Estimates, from a fitted model

# ML-estimated band gap energy [eV]; ML-estimated thermal conductivity [W/mK]; ML-estimated heat of formation [eV/atom]; ML-estimated bulk modulus [gigapascals]; ML-estimated Debye temperature [K]
Cl₄I₃Rb: 2.03 0.54 -0.72 9.0 113
YSBr: 3.85 2.8 -2.33 24.6 209
Co3Sn0.43In1.57S2: 0.43 2.3 -0.39 105 354
Bi6OsSe11: 0.39 0.73 -0.28 39.0 158
PCuSe3: 1.67 1.7 -0.20 27.9 188
Ca3Al2Si6O18: 8.10 3.2 -3.35 134 680
R3̄ SiCr₀.₄H₂Cu₀.₆O₄: 3.22 2.7 -1.95 78 503
HoH₂.₉₁F₀.₀₉: 2.56 4.2 -0.71 85 425
CsNd2NbTe3O13: 3.53 1.1 -2.28 70 306
R-3c Al0.85Ga0.15H3: 4.15 7.6 0.00 36.7 651
Ru0.98Ir0.02O2: 0.58 32 -1.07 278 574
Pnma As₀.₄₆Sb₁.₅₄Se₂.₈₆S₀.₁₄: 1.17 0.68 -0.22 29.2 178
GaMn2SbSe6: 1.41 1.0 -0.59 34.0 198
Br₃MnNa: 4.29 0.8 -1.47 18.6 161
Tl₀.₄₅Cu₁.₃₅S: 0.99 1.9 -0.27 46.3 186
Ag₃LaSe₃: 1.20 0.45 -0.90 52 186
Te₂P₁.₆As₀.₄O₉: 4.07 2.3 -1.74 57 371
Li2CdGeSe4: 2.20 2.1 -0.86 40.8 227
Pr₀.₉₂Nd₀.₀₈ScO₃: 5.59 2.9 -3.88 173 516
GdMo₂O₉Sc: 3.50 2.4 -2.77 86 352
Ge₀.₈₁Sn₀.₂Te: 0.55 1.1 -0.23 34.0 195
C2/c BaCo₂O₂: 1.07 3.5 -1.64 84 306
Cs₀.₄Li₀.₆NdSe₂: 2.55 1.3 -1.93 38.1 216
O₅SeSr₃Yb₂: 3.21 2.9 -3.26 94 326